Surrogate-model predictions

According to ML-r²SCAN+rVV10, Pnma Co2Si(100) on C2/m Ca3V2O8(100) (remark: this method failed a lab check: work of separation) has an interfacial work of separation of 1.6 J/m^2.

At the ML-r²SCAN+rVV10 level, a tetragonal Cu2S (102)/trigonal ZrSe2 (0001) stack shows an interfacial work of separation of 0.58 J/m^2.

According to ML-r²SCAN+rVV10, a monoclinic CoGe (001)/marcasite-type CuSe2 (010) stack has an interfacial work of separation of 2.05 J/m^2.

According to ML-r²SCAN+rVV10, P-6m2 NbN(10-12) on Pm-3m NbO(100) has an interfacial work of separation of 4.79 J/m^2.